About these data: all values are estimated by a machine-learned model of the named method and are neither calculated nor measured. Some random noise has been added.

Surrogate r2SCAN+rVV10 puts the interfacial work of separation for a layer of Ta(110) on a substrate of wurtzite-type AlN(11-20) with 7.5e14 atoms/cm² of S sandwiched between them (remark: this method failed its lab check) at 0.68 J/m2.
Checked the surrogate r2SCAN+rVV10 film-substrate work of separation (including relaxation, with the impurity remaining on the surface where it is more stable) for a layer of RuAl(110) on a substrate of ζ-Fe2N-type Mo2C(111) with an amount of F equivalent to 0.46 ML sandwiched between them (remark: this method has passed no lab check, and failed one on pairs that react) and got 1.4 J/m².
Using surrogate r2SCAN, we find that the work of separation (relaxed, with the impurity staying on whichever surface gives the lower energy) for Rh(111) on IrO2(110) (rutile structure) with 6.7e14 N atoms per square centimetre where the two meet (remark: not checked against measurements) is about 1.31 J/m2.
The entry for Al(111) bonded to B-ended aluminium diboride-type AlB2(0001) with 0.62 ML of Zr in between (remark: this method has passed no lab check, and failed one on pairs that react) records the surrogate r2SCAN+rVV10 relaxed film-substrate work of separation as 3.50 J/m2.
